ML-r2SCAN+rVV10 predicts that glassy (Ta₂O₅)₀.₁₈₂(La₂O₃)₀.₁₆₉(ZrO₂)₀.₃₃₈(HfO₂)₀.₃₁₁ (remark: a learned potential made the glass) has a mass density (ρ) of 7.30 g cm⁻³. ML-r2SCAN+rVV10 gives glassy (SiO₂)₀.₆₆(WO₃)₀.₂₉₃(Al₂O₃)₀.₀₄₇ (remark: a learned potential made the glass) a mass density (ρ) of 3.39 g cm⁻³. ML-r2SCAN+rVV10 gives glassy (In₂O₃)₀.₂₈₆(ZnO)₀.₅₇₁(B₂O₃)₀.₁₄₃ (remark: a learned potential made the glass) a mass density (ρ) of 5.68 g cm⁻³. ML-r2SCAN+rVV10 predicts that glassy (SiO₂)₀.₆₅(PbO)₀.₃₅ (remark: a learned potential made the glass) has a mass density (ρ) of 4.63 g cm⁻³. ML-r2SCAN+rVV10 gives glassy La₀.₈₁Zr₀.₁₉O₁.₂N₀.₂₆₃ (remark: a learned potential made the glass) a mass density (ρ) of 6.04 g cm⁻³. ML-r2SCAN+rVV10 predicts that amorphous Ta50Nb38Hf12 oxide (remark: a learned potential made the glass) has a mass density (ρ) of 6.31 g cm⁻³. ML-DFT (r2SCAN) predicts that glassy Zr₄₂Si₂₈P₃₀ (at.%) (remark: a learned potential made the glass) has a mass density (ρ) of 5.11 g cm⁻³. ML-r2SCAN+rVV10 gives glassy (Al₂O₃)₀.₇₀₉(ZnO)₀.₂₉₁ (remark: a learned potential made the glass) a mass density (ρ) of 3.47 g cm⁻³. ML-r2SCAN+rVV10 gives glassy Sb₂₂Te₆₂S₁₆ (at.%) (remark: a learned potential made the glass) a mass density (ρ) of 5.46 g cm⁻³. ML-r2SCAN+rVV10 predicts that glassy (B₂O₃)₀.₇₅(Li₂O)₀.₁₉(Al₂O₃)₀.₀₆ (remark: a learned potential made the glass) has a mass density (ρ) of 2.07 g cm⁻³. ML-r2SCAN+rVV10 predicts that amorphous Hf68Nb18Ge14 oxide (remark: a learned potential made the glass) has a mass density (ρ) of 7.73 g cm⁻³. ML-r2SCAN+rVV10 gives glassy Ga₂₇Ti₁₂Se₆₁ (at.%) (remark: a learned potential made the glass) a mass density (ρ) of 4.61 g cm⁻³. ML-r2SCAN+rVV10 predicts that amorphous Si31Hf27Ba23Al19 oxynitride with 38% N (remark: a learned potential made the glass) has a mass density (ρ) of 5.44 g cm⁻³. ML-DFT (r2SCAN) predicts that glassy W₆₆Nb₂₁Hf₈H₅ (at.%) (remark: a learned potential made the glass) has a mass density (ρ) of 15.35 g cm⁻³. ML-r2SCAN+rVV10 predicts that glassy (Al₂O₃)₀.₇₂₈(B₂O₃)₀.₁₇₅(La₂O₃)₀.₀₃₉(TiO₂)₀.₀₅₈ (remark: a learned potential made the glass) has a mass density (ρ) of 3.20 g cm⁻³. ML-r2SCAN+rVV10 gives amorphous Zr51Si22Ti17Y10 oxide (remark: a learned potential made the glass) a mass density (ρ) of 4.52 g cm⁻³. ML-r2SCAN+rVV10 predicts that non-crystalline Sn₆₁Ge₃₉ (at.%) (remark: a learned potential made the glass) has a mass density (ρ) of 6.03 g cm⁻³. ML-r2SCAN+rVV10 gives amorphous Si35Al29La26Hf10 oxide (remark: a learned potential made the glass) a mass density (ρ) of 4.48 g cm⁻³. ML-r2SCAN+rVV10 gives glassy (HfO₂)₀.₈₅₂(La₂O₃)₀.₀₆₆(SiO₂)₀.₀₅₅(Al₂O₃)₀.₀₂₇ (remark: a learned potential made the glass) a mass density (ρ) of 8.47 g cm⁻³. ML-r2SCAN+rVV10 gives amorphous Ga22Ge17Te61 (remark: a learned potential made the glass) a mass density (ρ) of 5.35 g cm⁻³. ML-r2SCAN+rVV10 predicts that glassy (WO₃)₀.₅₉₂(Al₂O₃)₀.₂₈₂(P₂O₅)₀.₁₂₇ (remark: a learned potential made the glass) has a mass density (ρ) of 4.21 g cm⁻³. ML-r2SCAN+rVV10 predicts that glassy Ge₁₆Sb₈Te₇₆ (at.%) (remark: a learned potential made the glass) has a mass density (ρ) of 5.58 g cm⁻³. ML-r2SCAN+rVV10 predicts that amorphous Ti69Sr16Mo15 oxide (remark: a learned potential made the glass) has a mass density (ρ) of 4.34 g cm⁻³. ML-r2SCAN+rVV10 gives glassy Ga₁₀As₂₈Se₆₂ (at.%) (remark: a learned potential made the glass) a mass density (ρ) of 4.48 g cm⁻³.